Estimates, from a fitted model

Columns: ML-estimated band gap energy [eV]; ML-estimated static dielectric constant; ML-estimated average atomic volume [Å³]
RbPS2 2.75 7.9 28.5
Ba2HfTeS6 2.03 16.6 26.1
SmGaO3 4.94 19.6 11.34
MnS0.95O0.05 2.97 12.7 19.61
CsCdI0.6Br2.4 3.71 8.8 36.1
Dy2Y3Cl15 6.05 6.3 30.6
Rb3LiMo2O8 4.58 6.5 18.53
K2Co0.7Pd0.3Br4 1.97 5.8 32.1
Rb3Bi2Cl9 3.02 12.4 32.0
SeSiGa6 (space group Cmce) 1.14 21.4 20.8
BAs0.8P0.2 (space group F-43m) 1.88 9.5 13.16
Bi2Hg3Se2Cl8 3.09 21.6 27.3
AlInO3 4.30 11.4 10.66
Rb3Sm3Ag4Se8 1.97 12.7 27.8
Bi1.5Sm0.5Te3 0.21 77 33.4
Zn0.02Cd0.98S 2.45 8.6 24.9
GaSiTe 1.47 11.1 26.2
CsSmCd0.95Mn0.05Se3 (space group Cmcm) 2.37 11.7 31.9
RbIn3P2Se2 (space group P-4m2) 1.56 11.0 29.0
Zn0.03Cd0.97Se (space group F-43m) 1.73 9.6 27.7
Mg0.69Zn0.31In2O4 3.55 10.0 12.29
Rb3Sr3Tb2P3S15 3.24 10.6 25.9
K0.9Ag0.1Fe2BiO5 1.90 21.5 13.75
SmLu0.2Ho0.8Se3 1.43 19.6 25.4
Mg4Al6Se13 3.43 9.3 23.3
Ag2Ga2Se3S 2.00 9.6 23.5
Eu2O5PdSr 2.00 17.6 13.71
MoSe1.87O0.13 (space group P63/mmc) 1.49 13.7 19.65
MnPt0.2Ge0.8N2 1.91 14.3 11.90
MgGeP 1.19 16.4 20.7
MgSnAs2 1.11 12.1 27.1
BaV2P2O11 2.46 11.2 13.04